{"compound": "H4 Ho2 O9 Si2", "space_group": "P1", "method": "ML-r2SCAN+SOC", "spin splitting of the conduction band [meV]": 0.0}
{"compound": "Ba1 O6 Rb1 Ta1 Ti1", "space_group": "Cmc2₁", "method": "ML-r2SCAN+SOC", "spin splitting of the conduction band [meV]": 0.0}
{"compound": "Hf6 N2 S11 Sr2", "space_group": "Cm", "method": "ML-r2SCAN+SOC", "spin splitting of the conduction band [meV]": 0.1}
{"compound": "N6 P3 Ti1", "space_group": "Pca2₁", "method": "ML-r2SCAN+SOC", "spin splitting of the conduction band [meV]": 0.0}
{"compound": "Au3 Li3 P2 S8", "space_group": "P1", "method": "ML-r2SCAN+SOC", "spin splitting of the conduction band [meV]": 12.8}
{"compound": "Mg13Se7S6", "space_group": "P63", "method": "ML-r2SCAN+SOC", "spin splitting of the conduction band [meV]": 0.0}
{"compound": "C4H2F2N2O3", "space_group": "P212121", "method": "ML-r2SCAN+SOC", "spin splitting of the conduction band [meV]": 0.0}
{"compound": "As2 Na2 Si1", "space_group": "Ibam", "method": "ML-r2SCAN+SOC", "spin splitting of the conduction band [meV]": 0.0}
{"compound": "ordered Al₀.₇₅Ga₁.₂₅O₃", "space_group": "I4/mmm", "method": "ML-r2SCAN+SOC", "spin splitting of the conduction band [meV]": 0.0}
{"compound": "C₆H₆CdBr₂N₄", "space_group": "P2₁/c", "method": "ML-r2SCAN+SOC", "spin splitting of the conduction band [meV]": 0.0}
{"compound": "Ca4 O5 Zn1", "space_group": "I4/m", "method": "ML-r2SCAN+SOC", "spin splitting of the conduction band [meV]": 0.0}
{"compound": "Ag1 Cl1 Po1 Sr1", "space_group": "R3̄m", "method": "ML-r2SCAN+SOC", "spin splitting of the conduction band [meV]": 0.0}